Calculated results with some random noise added

approximate HSE06 predicts that the S(O)-W(Hf) associate in m-HfO2 (remark: S_O–W_Hf(+8) may not be converged; the host may rearrange around S_O–W_Hf(+8); the host may rearrange around S_O(+6); S_O(+6) may not be converged; a level of S_O–W_Hf may be missing) has a binding energy (positive if they attract) (S_O(+6) + W_Hf(+2) → S_O–W_Hf(+8)) of -1.87 eV.